Compound; Symmetry; System; Functional; Remark; Result
Cu2CaSiTe3S; No. 8; -; ML-r2SCAN meta-GGA; -; estimated Eg 1.25 eV
MnB2S4; I-4; -; ML-HSE06 hybrid DFT; -; formation enthalpy -0.68 eV/atom
orthorhombic perovskite yttrium orthoscandate; -; Zr(Y), optimal growth conditions for forming the defect; ML-r²SCAN with HSE06 band edges; further charges may be stable; defect formation enthalpy with the Fermi energy at midgap -0.51 eV
intermetallic HfAuZn; No. 194; -; ML-r2SCAN meta-GGA; -; plasma frequency 5.21 eV
glassy Hf0.97Si0.03O2; -; -; ML-r²SCAN with HSE06's shift; "a learned potential made the glass; this method failed a lab check"; estimated Tauc band gap 5.50 eV
C10H9ClO3; No. 2; -; ML-r²SCAN+rVV10; -; electron effective mass 6.8 m_0
CaPtGe2Sn; No. 107; -; ML-r2SCAN meta-GGA; -; plasma frequency 4.70 eV
potassium chromium sulfide K5Cr8S16; No. 166; (0001)-oriented surface; ML-r²SCAN+rVV10; -; WF 2.63 eV
intermetallic Pd4AgHg3; No. 65; V(Pd)^{×}, Pd-rich; ML-r2SCAN meta-GGA; -; defect formation energy 0.73 eV
NaYMo2O8; Pmm2; -; ML-HSE06 hybrid DFT; -; estimated Eg 4.63 eV
scandium in tungsten at 450 K; -; -; ML-r2SCAN meta-GGA; -; grain-boundary segregation free energy ΔG_seg -0.79 eV
a-SiO2/a-HfO2 interface with Sc–Tb oxide interlayer (cation ratio 75:25); -; -; ML-r2SCAN meta-GGA; "a learned potential made the glass; this method failed a lab check; the HfO2 is largely crystalline"; Vt shift -0.199 V
Rb2HgSnSe4; Fddd; -; ML-r²SCAN+rVV10; -; valence-band hole effective mass 1.44 m_0
junction between Si1−xGex (x = 0.03125) and InxGa1−xP (x = 0.125), pseudomorphic on Si0.25Ge0.75(001); -; -; ML-HSE06 + spin-orbit coupling; this method failed a lab check; valence-band offset (Si0.96875Ge0.03125 minus In0.125Ga0.875P) 0.20 eV
intermetallic Pd2PtBi4; No. 12; -; ML-r²SCAN+rVV10; -; B0 91 GPa
sodium(110) in contact with iridium oxide (100); -; -; ML-r²SCAN+rVV10; this method failed a lab check; interfacial work of separation 2.58 J/m^2
glassy Al0.67B0.14Ge0.1Hf0.09O1.595; -; -; ML-r²SCAN with HSE06's shift; "a learned potential made the glass; this method failed a lab check"; estimated Tauc band gap 5.47 eV
aluminum titanium sulfide AlTi4S8; No. 216; -; ML-r2SCAN meta-GGA; -; G-modulus 40.4 GPa
CuPd(110) in contact with yttrium orthoaluminate (010); -; -; ML-r²SCAN+rVV10 with HSE06 band edges; -; barrier height ΦBn 4.40 eV
Y2AsBr; No. 166; -; ML-r2SCAN meta-GGA; -; G-modulus 30.0 GPa
film of hexagonal cadmium sulfide (10-10) on yttrium scandate (001); -; -; ML-r²SCAN+rVV10; this method failed a lab check; interfacial work of separation 0.91 J/m^2
Sb2NiMnO6; No. 15; -; ML-r²SCAN+U, averaged at 300 K; -; average hole effective mass 6.7 m_0
Fm-3m Al(100) on R-3m NaInSe2(10-14); -; -; ML-r²SCAN+rVV10 with HSE06 band edges; this method failed a lab check; barrier height ΦBn 0.07 eV
SbRuAl; No. 81; -; ML-r2SCAN meta-GGA; -; estimated Eg 0.00 eV
BaGa26As10PtO7; P4/mmm; (110) surface; ML-RPBE; -; DFT-RPBE OH adsorption energy -0.42 eV
Zn6SnSbMn; No. 107; -; ML-r2SCAN meta-GGA; -; plasma frequency 4.24 eV
Ag2ZnSiS4(010) covered by PtTe(0001); -; -; ML-r²SCAN+rVV10 with HSE06 band edges; this method failed a lab check; barrier height ΦBn 1.58 eV
Mo3Si on BP(110); -; -; ML-r2SCAN meta-GGA; -; interface energy 2.02 J/m^2
crystalline V3NbC4 on amorphous ZrO2 with 2 O/nm² between them; -; -; ML-r2SCAN meta-GGA; "a learned potential made the glass; this method failed a lab check"; effective work function (EWF) 4.05 eV
radium silver oxide RaAg2O2; No. 139; -; ML-HSE06 hybrid DFT; -; estimated Eg 2.27 eV
GdVFe2GeO8; No. 189; -; ML-r²SCAN+U; -; valence-band hole effective mass 9.6 m_0
intermetallic Zr2Rh3In2; No. 166; V(In)^{×}, In-rich; ML-r2SCAN meta-GGA; -; defect formation energy 2.12 eV